Rough figures, taken from calculations and perturbed at random

With approximate HSE06, we obtain for C substituting for O next to one C atom in place of a host O atom in beta-Ga2O3 a binding energy when E_F lies at the conduction band's bottom of 2.74 eV.
Calculations on the Ta_Au–V_Au complex in Au (Fm-3m) (fcc) with approximate r2SCAN yield a migration enthalpy (in all three dimensions) of 1.42 eV.
With approximate r2SCAN, we obtain for Sn in interstitial configuration in the 0 charge state in 4H-SiC (remark: r2SCAN's barrier changed by +0.55 eV from the smaller supercell to the larger, so it may not be converged in the cell's size) a migration energy (within the (0 0 1) plane) of 2.56 eV.
With approximate HSE06, we obtain for Mg on the Hf sublattice with a single O vacancy as its nearest neighbour in HfZrO4 (Pc) (an ordered alloy) a transition level below conduction band (-2/-4) of -0.21 eV.
With approximate HSE06, we obtain for the 1NN complex of B substituting for Si with a single Hf atom replacing Si in alpha-quartz SiO2 (P3221) (remark: the host may rearrange around B_Si–Hf_Si(+1)) a binding energy at E_F = the valence band's top of 0.45 eV.
Calculations on the C_N-H_i complex in wurtzite AlN with approximate HSE06 (remark: C_N–H_i(+4) may not be converged) yield a complex binding energy, C_N(+3) + H_i(+1) → C_N–H_i(+4) of 0.17 eV.
With approximate HSE06, we obtain for a nearest-neighbor pair of a Cu_i interstitial and C at an O site in α-Al2O3 (remark: C_O–Cu_i(+7) may not be converged; C_O–Cu_i(+5) can rearrange into a lower defect; C_O–Cu_i(+5) may not be converged; the host may rearrange around C_O–Cu_i(+5); the host may rearrange around C_O–Cu_i(+7); a level of C_O–Cu_i may be missing) a transition level below conduction band (+7/+5) of 7.33 eV.
Calculations on the +1 state of Cu on interstitial sites in SnO2 (P42/mnm) (rutile) with approximate r2SCAN yield a long-range migration barrier (along [0 0 1]) of 0.14 eV.
Calculations on Sb(i)(+1) in In0.5Ga0.5As, with In and Ga in alternate (001) planes (the real alloy is mostly random) with approximate r2SCAN (remark: The search reached its limit of time before it had tried every likely hop, so a lower path is likelier than usual) yield a diffusion barrier (along [1 0 0]) of 1.64 eV.
Calculations on a single Ge vacancy immediately neighbouring an extra H atom between lattice sites in quartz-type GeO2 with approximate HSE06 (remark: v_Ge–H_i(-3) may not be converged; v_Ge–H_i can rearrange into a lower defect; v_Ge(-4) may not be converged; v_Ge can rearrange into a lower defect) yield a binding energy of the pair in charge state -3 of 4.24 eV.
Calculations on interstitial F diffusion in TiN (Fm-3m) (rock-salt) with approximate r2SCAN yield an activation energy for migration (in all three dimensions) of 0.92 eV.
With approximate HSE06, we obtain for the V_Sc-H_i pair in cubic Sc2O3 (Ia-3) a binding energy (positive if they attract) (v_Sc(-3) + H_i(+1) → v_Sc–H_i(-2)) of 2.24 eV.
With approximate r2SCAN, we obtain for N(i)^+3 in InGaZnO4 (P2/m) (ordered crystalline) a kinetic barrier to long-range diffusion (along [0 1 0]) of 0.96 eV.
Calculations on substitutional As on the Ga sublattice next to a V_Ga vacancy in zinc-blende GaAs with approximate HSE06 (remark: As_Ga–v_Ga(+1) can rearrange into a lower defect; As_Ga–v_Ga can rearrange into a lower defect) yield a transition level above valence band (+1/0) of 0.27 eV.
Calculations on substitutional Ge on the Ga sublattice paired with Si replacing a Ga atom in wurtzite GaN with approximate HSE06 yield a charge-neutral pair binding energy of -0.61 eV.
Calculations on the Si_Zn-V_O complex in wurtzite ZnO with approximate HSE06 yield a neutral-state association energy of -1.34 eV.
With approximate HSE06, we obtain for a Mg atom occupying a C site paired with O in place of one C atom in diamond a complex binding energy with E_F at the conduction band's bottom of 3.64 eV.
Calculations on an As atom occupying a Si site paired with Te in place of one Si atom in silicon with approximate HSE06 yield a thermodynamic +2/+1 level above the valence band of -0.06 eV.
With approximate HSE06, we obtain for interstitial Na diffusion in MoS2 (P63/mmc) (bulk 2H, charge +1) (remark: r2SCAN's barrier changed by -0.16 eV from the smaller supercell to the larger, so it may not be converged in the cell's size) a migration barrier (within the (0 0 1) plane) of 0.93 eV.
With approximate HSE06, we obtain for a vacancy left by a missing P atom next to S at a site normally held by P in zinc-blende GaP (remark: the host may rearrange around S_P–v_P(0); S_P–v_P(-1) can rearrange into a lower defect; the host may rearrange around S_P–v_P(-1); S_P–v_P can rearrange into a lower defect) a 0/-1 ionization level above the VBM of 1.69 eV.
Calculations on a complex of Al replacing a Si atom and Si at a Hf site in HfSiO4 (I41/amd) with approximate HSE06 (remark: Al_Si–Si_Hf can rearrange into a lower defect) yield a complex binding energy, Al_Si(-1) + Si_Hf(-2) → Al_Si–Si_Hf(-3) of -0.41 eV.
With approximate HSE06, we obtain for the Ti_Hf-Zr_Hf pair in baddeleyite-type HfO2 a binding energy (positive if they attract) (Ti_Hf(+1) + Zr_Hf(0) → Ti_Hf–Zr_Hf(+1)) of -0.29 eV.
Calculations on a Mg_In substitution next to O in place of one P atom in zinc-blende InP with approximate HSE06 yield a complex binding energy with E_F at mid-gap of 0.95 eV.
With approximate HSE06, we obtain for substitutional F on the O sublattice paired with a Sr_Zr substitution in monoclinic ZrO2 (remark: the host may rearrange around F_O–Sr_Zr(+2); the host may rearrange around Sr_Zr(0)) a binding energy (attraction positive) for F_O(+1) + Sr_Zr(0) + h⁺ → F_O–Sr_Zr(+2) of 0.72 eV.